Learned estimates of DFT results for known or invented materials (not first-principles results)

compound & symmetry & case & theory & remark & result \\
\hline
Au(111) on CaF2(111) (fluorite structure) & - & - & ML-r2SCAN+rVV10 & this method failed a lab check & interfacial cleavage energy 0.41 J/m² \\
a-Nb–Hf–O (17.9 at.% Nb, 12.4 at.% Hf and 69.7 at.% O) & - & - & ML-r2SCAN+rVV10 & a learned potential made the glass & density 6.09 g cm⁻³ \\
IrTaO4 & I4_1md & - & ML-r2SCAN & - & r2SCAN electronic dielectric constant 7.83 \\
ZrGe2 on c-BN(110) & - & - & ML-r2SCAN with HSE06 band edges & this method failed a lab check & E_c − E_F at the interface 2.62 eV \\
SiO2/HfO2 (amorphous, oxide dipole layer with Cs/Pm = 75/25) & - & - & ML-r2SCAN & a learned potential made the glass; this method failed a lab check; the HfO2 is largely crystalline & Vth change -1.821 V \\
SiO2/HfO2 (amorphous, oxide dipole layer with Lu/Y = 50/50) & - & - & ML-r2SCAN & a learned potential made the glass; this method failed a lab check; the HfO2 is largely crystalline & Vth change -0.312 V \\
MnZnSn2Pt2F18 & P-1 & - & ML-r2SCAN and PBEsol+U & - & static ε_r 5.85 \\
HfWCN & P-3m1 & (10-10) slab & ML-r2SCAN & - & electron work function 3.81 eV \\
Cs2P3O8 & P4bm & - & ML-r2SCAN+U and HSE06 & - & static ε_r 5.80 \\
Fm-3m Co(100) on I41/amd MoB(001) & - & - & ML-r2SCAN+rVV10 & this method failed a lab check & work of separation (WoS) 4.83 J/m² \\
Sm2OSeF2 & P6_3/m & - & ML-r2SCAN and HSE06 & - & electronic part of the relative permittivity (ε_el) 4.29 \\
a-SnTe3 & - & - & ML-r2SCAN+rVV10 & a learned potential made the glass & Young's modulus (Y) 22.6 GPa \\
YCo8InSn2O8 & Cm & (001) slab & ML-r2SCAN+rVV10 & - & specific surface energy 0.62 J/m² \\
Ba2Ni2Si & R-3m & (01-12) surface & ML-RPBE & - & ΔE_H (RPBE) -0.58 eV \\
Ca2SnO4 & Cmce & neutral O vacancy, O-rich & ML-r2SCAN & - & ΔE_f 4.78 eV \\
amorphous Si65Hf35 oxynitride with 55% N & - & - & ML-r2SCAN+rVV10 & a learned potential made the glass & density 5.44 g cm⁻³ \\